| Formula | Space group | Functional | Remark | Result |
|---|---|---|---|---|
| InAs$_{1-x}$Sb$_{x}$ (x = 0.1875)/In$_{0.5}$Al$_{0.5}$As$_{0.5625}$Sb$_{0.4375}$ heterojunction, coherently strained to (110)-oriented GaSb | - | ML-HSE06+SOC | this method failed a lab check | E$_{c}$(In$_{0.5}$Al$_{0.5}$As$_{0.5625}$Sb$_{0.4375}$) - E$_{c}$(InAs$_{0.8125}$Sb$_{0.1875}$) 0.73 eV |
| rhombohedral RbLuO$_{2}$(10$\bar{1}$4)/monoclinic ScAl$_{3}$N$_{4}$(010) [wurtzite (11-20)] heterojunction | - | ML-r²SCAN+rVV10 with HSE06 band edges | - | E$_{v}$(RbLuO$_{2}$) - E$_{v}$(ScAl$_{3}$N$_{4}$) -1.05 eV |
| ML WSi$_{2}$N$_{4}$ on a NbC(100) electrode | - | ML-r²SCAN+rVV10 | - | work of adhesion W$_{adh}$ for rigid separation 0.43 J m-2 |
| YRhSi | C2/m | ML-r2SCAN meta-GGA | - | bare plasma frequency ω$_{pl}$ 3.03 eV |
| Ti$_{29}$S$_{30}$ | Imm2 | ML-r2SCAN meta-GGA | - | B$_{0}$ 142 GPa |
| non-crystalline Ga$_{63}$As$_{7}$Te$_{30}$ | - | ML-r²SCAN with HSE06's shift | a learned potential made the glass; this method failed a lab check | predicted Tauc band gap 0.74 eV |
| Bi$_{2}$Mg$_{2}$O$_{5}$ | Pbam | ML-r²SCAN+U | - | E$_{form}$ -2.03 eV/atom |
| non-crystalline Zr$_{23}$Mo$_{10}$Si$_{46}$H$_{21}$ (2.369 g/cm3) | - | ML-r2SCAN meta-GGA | a learned potential made the glass | ε$_{s}$ 18.1 |